ML-r2SCAN+rVV10 predicts that Ca3SiO (C2/c, monoclinic) has a modulus of elasticity in shear of 36.3 GPa.
ML-r²SCAN gives B5As2PSe3 (Pmm2, orthorhombic) a modulus of elasticity in shear of 101 GPa.
ML-r²SCAN predicts that Ti3Al2Cr3Rh4 (P-1, triclinic) has a modulus of elasticity in shear of 93 GPa.
ML-r2SCAN+rVV10 predicts that Ba2H2Se (P-3m1) has a modulus of elasticity in shear of 20.3 GPa.
ML-r²SCAN gives SrBaNi8B2 (P6/mmm) a modulus of elasticity in shear of 57 GPa.
ML-r2SCAN+rVV10 gives La6Bi3Sb2Pt (C2/m, monoclinic) a modulus of elasticity in shear of 28.6 GPa.
ML-r²SCAN predicts that PdGa6Ge2 (I4/mmm) has a modulus of elasticity in shear of 19.3 GPa.
ML-r²SCAN gives Rb3IO5 (Cmcm, orthorhombic) a modulus of elasticity in shear of 16.7 GPa.